Mn2EuAs2(0001) slab (P-3m1, no. 164) | ML-RPBE | H adsorption energy (RPBE): 0.21 eV
Al0.53B0.43Zn0.04O1.48 glass | ML-r2SCAN with HSE06's shift (remark: a learned potential made the glass; this method failed a lab check) | estimated Tauc band gap: 6.15 eV
anti-Th3P4-type Y4Sb3(100) slab | ML-r2SCAN+rVV10 | WF: 3.37 eV
P63/mmc Hf3Al3C5(0001) on Fm-3m CrN(100) | ML-r2SCAN+rVV10 with HSE06 band edges (remark: this method failed a lab check) | n-SBH: 0.39 eV